- C₃Mo₂Ta₂ (space group C2/m, monoclinic): ML-r²SCAN, quasi-harmonic to first order mean linear thermal expansion coefficient at room temperature from r2SCAN 5.2 ppm/°C
- S₅TiY₂ (space group Pnma, orthorhombic): ML-r²SCAN, quasi-harmonic to first order mean linear thermal expansion coefficient at room temperature from r2SCAN 11.4 ppm/°C
- MgO₄Zr₂ (space group Pn3̄, cubic): ML-r²SCAN+U α_V/3 at room temperature 6.2 ppm/°C
- Ir₃SbY₄ (space group Pmm2, orthorhombic): ML-r²SCAN, quasi-harmonic to first order mean linear thermal expansion coefficient at room temperature from r2SCAN 10.3 ppm/°C
- PRbSe₃ (space group P3₁21, trigonal): ML-r2SCAN α_V/3 at room temperature 28.9 ppm/°C
- CaSnSe2 (space group Pm): ML-r²SCAN+rVV10, quasi-harmonic to first order mean linear thermal expansion coefficient at room temperature from r2SCAN 13.4 ppm/°C
- LaGd(PO4)2 (space group I-4m2): ML-r²SCAN, quasi-harmonic to first order mean linear thermal expansion coefficient at room temperature from r2SCAN 4.3 ppm/°C
- Cr₇Fe₂Nb₇Se₃Te₁₄ (space group P3̄m1, trigonal): ML-r²SCAN, quasi-harmonic to first order mean linear thermal expansion coefficient at room temperature from r2SCAN 12.4 ppm/°C
- AsAu₂C₂Zn (space group P4/n, tetragonal): ML-r2SCAN α_V/3 at room temperature 10.2 ppm/°C
- Ir₃Sc₂ (space group Cmce, orthorhombic): ML-r²SCAN, quasi-harmonic to first order mean linear thermal expansion coefficient at room temperature from r2SCAN 8.0 ppm/°C
- BMo₃O₆Se (space group P1̄, triclinic): ML-r²SCAN+rVV10 α_V/3 at room temperature 4.5 ppm/°C
- Zr2MoO6 (space group P-1): ML-r²SCAN, quasi-harmonic to first order mean linear thermal expansion coefficient at room temperature from r2SCAN 5.5 ppm/°C
- ordered Na₀.₅Li₁.₅O (space group Ia3̄, cubic): ML-r2SCAN α_V/3 at room temperature 20.9 ppm/°C
- RhV (space group Pm3̄m, cubic): ML-r2SCAN α_V/3 at room temperature 9.1 ppm/°C
- CrPd₄ (space group Pnnm, orthorhombic): ML-r2SCAN α_V/3 at room temperature 12.5 ppm/°C
- HfNbNi2 (space group P21/m): ML-r²SCAN, quasi-harmonic to first order mean linear thermal expansion coefficient at room temperature from r2SCAN 8.2 ppm/°C
- Ag₆InZn₅ (space group Cmmm, orthorhombic): ML-r²SCAN, quasi-harmonic to first order mean linear thermal expansion coefficient at room temperature from r2SCAN 22.8 ppm/°C
- B₂O₅Ti (space group P4̄n2, tetragonal): ML-r²SCAN, quasi-harmonic to first order mean linear thermal expansion coefficient at room temperature from r2SCAN 4.2 ppm/°C
- GeNiPtSi (space group C2, monoclinic): ML-r²SCAN, quasi-harmonic to first order mean linear thermal expansion coefficient at room temperature from r2SCAN 10.8 ppm/°C
- pyrochlore Hg₂Nb₂O₇: ML-r²SCAN, quasi-harmonic to first order mean linear thermal expansion coefficient at room temperature from r2SCAN 11.1 ppm/°C
- Ca8Ho7Bi8GaSe32 (space group Cm): ML-r²SCAN, quasi-harmonic to first order mean linear thermal expansion coefficient at room temperature from r2SCAN 12.0 ppm/°C
- CaLaAl2Zn2B (space group R3m): ML-r²SCAN, quasi-harmonic to first order mean linear thermal expansion coefficient at room temperature from r2SCAN 13.0 ppm/°C
- CaGa₂Rh₂ (space group I4/mmm, tetragonal): ML-r2SCAN α_V/3 at room temperature 10.9 ppm/°C
- Te₄Y₂Zn (space group Fd3̄m, cubic): ML-r²SCAN, quasi-harmonic to first order mean linear thermal expansion coefficient at room temperature from r2SCAN 9.6 ppm/°C